eta-Co2W4C was studied in ML-r2SCAN, where its widest phonon gap equals 308 cm-1.

Ru4B3 (space group Pnma, No. 62) was studied in ML-r2SCAN, where its widest phonon gap equals 92 cm-1.

Within ML-r2SCAN+rVV10, Sr5CaTe6 (space group C2/m) is found to have a widest phonon gap of 2 cm-1.

CuMg2PTe4 (space group I-4, No. 82) was studied in ML-r2SCAN+rVV10, where its widest phonon gap equals 54 cm-1.

Within ML-r2SCAN+rVV10, Cu7Bi7Pt2S17 (space group C2/m) is found to have a widest phonon gap of 18 cm-1.

Ga2V35Eu3S6 (space group R-3m, No. 166) was studied in ML-r2SCAN, where its widest phonon gap equals 17 cm-1.

Nb7Na3O19 (space group I4/m, No. 87) was studied in ML-r2SCAN, where its widest phonon gap equals 32 cm-1.

Within ML-r2SCAN, RuGe (space group C2/m, No. 12) is found to have a widest phonon gap of 0 cm-1.

MnCd2CuS4 (space group I-42m, No. 121) was studied in ML-r2SCAN, where its widest phonon gap equals 57 cm-1.

Within ML-r2SCAN, Ce6Mn2Co9Ru (space group P3m1) is found to have a widest phonon gap of 4 cm-1.

PdBa2H4 (space group P1, No. 1) was studied in ML-r2SCAN+rVV10, where its widest phonon gap equals 563 cm-1.

Within ML-r2SCAN, rubidium metaarsenite (space group Pbcm, No. 57) is found to have a widest phonon gap of 99 cm-1.

Fr3Sb2Br9 (space group P-3m1, No. 164) was studied in ML-r2SCAN+rVV10, where its widest phonon gap equals 19 cm-1.

Within ML-r2SCAN, InNi2Ru2Sb (space group I-42d, No. 122) is found to have a widest phonon gap of 0 cm-1.

Ga2Cd2Mg2O9 (space group P-1, No. 2) was studied in ML-r2SCAN, where its widest phonon gap equals 124 cm-1.

Within ML-r2SCAN, LiSrAsO4 (space group P61) is found to have a widest phonon gap of 256 cm-1.

AlPt6Ge (space group I-42m, No. 121) was studied in ML-r2SCAN, where its widest phonon gap equals 30 cm-1.

Ag2Ba2O5 (space group Pna2_1, No. 33) was studied in ML-r2SCAN, where its widest phonon gap equals 62 cm-1.

InGaS3 (space group C2/m) was studied in ML-r2SCAN, where its widest phonon gap equals 8 cm-1.

Within ML-r2SCAN, InCuK2S5 (space group Cmc2_1, No. 36) is found to have a widest phonon gap of 76 cm-1.

Within ML-r2SCAN, Ta2NiO5 (space group Cmcm, No. 63) is found to have a widest phonon gap of 21 cm-1.

InAgPa2S5 (space group Pnma, No. 62) was studied in ML-r2SCAN, where its widest phonon gap equals 10 cm-1.

Within ML-r2SCAN, Al3Be (space group Pm-3m, No. 221) is found to have a widest phonon gap of 5 cm-1.

Within ML-r2SCAN, Ba5Ru2O9Cl2 (space group P63/mmc) is found to have a widest phonon gap of 53 cm-1.

Within ML-r2SCAN, Sn(C2O4)(OH)2 (space group C2/c, No. 15) is found to have a widest phonon gap of 1610 cm-1.

K2NiC4N4 (space group Imma, No. 74) was studied in ML-r2SCAN, where its widest phonon gap equals 1665 cm-1.

ZrIn3F7 (space group P1, No. 1) was studied in ML-r2SCAN+rVV10, where its widest phonon gap equals 66 cm-1.

CaSi2B2O8 (space group Pnma) was studied in ML-r2SCAN, where its widest phonon gap equals 37 cm-1.

IrCoY (space group Imma, No. 74) was studied in ML-r2SCAN, where its widest phonon gap equals 0 cm-1.

CoLiTe2 (space group P6_3/mmc, No. 194) was studied in ML-r2SCAN, where its widest phonon gap equals 17 cm-1.

Within ML-r2SCAN+U, CaCo2GeMoO10 (space group P312, No. 149) is found to have a widest phonon gap of 48 cm-1.

Ba2GaTaO6 (space group I4/m) was studied in ML-r2SCAN, where its widest phonon gap equals 85 cm-1.